ML-r2SCAN gives Yb5Ge3 (P63/mcm) a plasma frequency of 1.1 eV.

ML-r2SCAN gives Al2CaHfO6 (P2_1/m, no. 11) an E_f of -3.5 eV/atom.

ML-HSE06 with spin–orbit coupling gives an In0.75Al0.25As0.3125P0.125Sb0.5625/InSb heterostructure, (110) orientation, at the in-plane lattice constant of MgSe0.1875Te0.8125 (remark: this method failed a lab check) a valence band lineup (first layer measured from the second layer) of -0.5 eV.

ML-r2SCAN gives ZrNbAlIr (P-4m2) a plasma frequency of 3.1 eV.

ML-HSE06 predicts that AgLaLiTe4Y (P-1, no. 2) has an estimated bandgap energy of 1.5 eV.

ML-r2SCAN gives a (1 0 1)-oriented surface of BeO5Sr4 (C2/m, no. 12) a surface energy γ of 0.6 J/m2.

ML-r2SCAN gives a (1 1 2)-oriented surface of As2AuIn (C2/m, no. 12) a surface energy γ of 0.5 J/m2.

ML-r2SCAN predicts that CsCu3P2Rb2 (R-3m, no. 166) has a m_h* of 1.1 m_0.